compound, space group, case, method, remark, result
Ra2Ca2Bi2O, I4/mmm, -, ML-r²SCAN+rVV10, -, conduction-band effective mass along c 1.00 m0
MnNi2Bi, C2/m, -, ML-r²SCAN+rVV10, -, Debye velocity 2.04 km s⁻¹
orthorhombic NbFeTe, #74, -, ML-r2SCAN, -, RMS Fermi velocity 2.42 ×10⁵ m/s
tetragonal Mg2Ir3RhAs4, #115, -, ML-r2SCAN, -, figure of merit ρλ along the optimal transport axis 17.3 ×10⁻¹⁶ Ω m²
K6Hf2Mn3P6Se6O18, P1, -, ML-r²SCAN+rVV10, -, Debye temp. 277 K
hexagonal Ba3(BO3)As, #194, -, ML-r2SCAN, -, frequency ω of the strongest infrared-active mode 1194 1/cm
tetragonal La4Sn, #87, -, ML-r2SCAN, -, −ε′/ε″ (633 nm) 0.41
orthorhombic Nb3Mo2Ir, #65, -, ML-r2SCAN, -, energy width ΔE of the hyperbolic window 0.000 eV
6H-SiC(0001) contacted by HfAl3, -, -, ML-r²SCAN with HSE06 band edges, this method failed a lab check, barrier height ΦBp 1.98 eV
BaSrSnS3, P3m1, at 300 K, ML-r²SCAN+rVV10, -, percentage of the inverse lifetime of heat-carrying phonons due to four-phonon collisions 10.9
tetragonal SrY5Ag4, #123, -, ML-r2SCAN, -, σ_abs/V for a small spherical nanoparticle in water at λ = 400–700 nm 35.8 μm²/μm³
tetragonal Al2SeS2, #109, -, ML-r²SCAN+rVV10 and r²SCAN, -, highest piezoelectric d constant for shear deformation 5.4 pC/N
hexagonal CaFe2Sb9, #191, -, ML-r2SCAN, -, second-order elastic constant C44 27.7 GPa
orthorhombic Sc5MoRh2, #38, -, ML-r2SCAN, -, Young's modulus (Y) 90 GPa
orthorhombic Sc2AmCo2, #71, -, ML-r2SCAN, -, "ωp,min 1.79 eV"
hexagonal ZnO(10-10) on orthorhombic CsS(101), -, -, ML-r²SCAN+rVV10, -, shortest interatomic distance across the interface 2.39 Å
Ir3Ga, Pm-3m, -, ML-r2SCAN, -, Young's modulus (Y) 312 GPa
tetragonal Pd2GaSn, #123, -, ML-r2SCAN, -, σ_abs/V for a small spherical nanoparticle in water at λ = 700–1350 nm 3.95 μm²/μm³
SrCr2Se(AsSe4)2, Pnma, -, ML-r²SCAN+U, -, estimated aV (lowest direct gap) 0.62 eV
α2-Ti3Al(10-10) on MAX-phase V2GaC(0001), -, -, ML-r²SCAN+rVV10, -, ΔΦ (film relative to the substrate) -1.03 eV
cubic Na2LiAlF6, #225, absolute temperature 300 K, ML-r2SCAN, -, phonon frequency at which cumulative κ_lat reaches 50% of the total 87.3 1/cm
tetragonal LaYAl4Rh2, #123, -, ML-r2SCAN, -, reflectance at 633 nm 53.1 %
rhombohedral Mg6B, #148, -, ML-r2SCAN, -, average volume per atom 20.4 Å3/atom
Cmcm SnSe(010) on Pnma SrIn2O4(100), -, -, ML-r²SCAN+rVV10 with HSE06 band edges, -, electron barrier from the substrate into the film -0.15 eV
trigonal FeIr4Si, #164, -, ML-r2SCAN, -, reflectance at 550 nm 63.4 %
monoclinic Ag2InBiSe2S2, #5, -, ML-r2SCAN, -, elastic anisotropy index Aᵁ 2.00
W0.38Al0.28Ti0.19Sr0.15Ox glass, -, -, ML-r²SCAN+rVV10, a learned potential made the glass, average cation coordination 5.26
orthorhombic VRhB3, #63, -, ML-r2SCAN, -, imaginary part of the interband dielectric function at 1.25 eV 32.4
"cubic ScAl3(100) on fcc Cu(110), coincidence cell 4", -, -, ML-r²SCAN+rVV10, -, ΔΦ (film relative to the substrate) -0.30 eV
tetragonal Bi2VS4, #111, -, ML-r²SCAN+rVV10, -, vt 1.56 km s⁻¹
monoclinic GeTa2O6, #15, -, ML-r2SCAN, -, vib. free energy (1000 K) -223 meV atom⁻¹
tetragonal Ag4SiSe4, #82, absolute temperature 300 K, ML-r²SCAN+rVV10, -, polycrystalline lattice thermal conductivity (100 nm grain size) 0.337 W/m·K